None of the values below was calculated or measured; each is a machine-learned estimate of what the named method would yield. Some random noise has been added.

The pair dissociation energy (energy needed to split the neutral pair into isolated neutral defects) obtained with ML-estimated HSE06 for the O vacancy next to Au substituting for Ga in Ga2O3 (C2/m) is about 3.4 eV.
The ML-estimated r2SCAN relaxed interfacial work of separation for the TiN(001)/La-ended X1 oxyorthosilicate-type La2SiO5(010) junction incorporating Cl at a dose of 1.1e15 cm^-2 (remark: not checked against measurements) is about 0.85 J/m2.
System: one Al atom in place of a host Ge atom sitting between the WGe2 film and the Ge(111) surface (remark: an idealized interface); functional: ML-estimated r2SCAN; energy of segregation (dopant at the optimal interface site minus dopant in the semiconductor): about -0.44 eV.
With exchange and correlation described by ML-estimated r2SCAN, the interfacial dopant segregation energy for one C atom in an interstitial position in the interfacial region of CaSi/SiGe(001) (remark: an idealized interface) is -1.7 eV.
When the 1NN complex of Y substituting for Si with an extra Zn atom between lattice sites in silicon is treated with ML-estimated HSE06, the pair binding energy (energy of the isolated neutral defects minus that of the neutral pair) is 2.6 eV.
The ML-estimated HSE06 data give the complex binding energy (sum of the two neutral formation energies minus that of the neutral pair) for one In atom in place of a host Si atom immediately neighbouring an extra W atom between lattice sites in SiGe, ordered as zinc blende (the real alloy is random) as 1.10 eV.
For an interface between AuGa and Ge(110) containing one N atom in an interstitial position (remark: an idealized interface), the ML-estimated r2SCAN segregation energy (best interface site versus semiconductor bulk, negative values favour pile-up) is about -2.7 eV.
We consider Ni(001) on rock salt-type VC(001) with F at a coverage of 0.46 ML where the two meet (remark: this method has passed no lab check, and failed one on pairs that react), for which the ML-estimated r2SCAN+rVV10 separation energy per unit area (after relaxation, impurity kept on the side that minimizes the energy) is 1.7 J/m2.
